# Approximate values from a learned model for possibly hypothetical materials

BiCaO$_4$Sn (112) surface (No. 62)
functional: ML-DFT-r2SCAN
ionization potential: 4.6 eV

C$_2$Ca$_2$Ir (No. 164)
functional: ML-DFT-r2SCAN
formation energy: -0.3 eV per atom

AgEuGdTe$_3$ (No. 11)
functional: ML-DFT-HSE06
predicted band gap: 1.0 eV

cadmium(0001) bonded to beryllium oxide (11$\bar{2}$0)
functional: ML-r2SCAN+rVV10
remark: this method failed a lab check
work of separation: 0.4 J/m²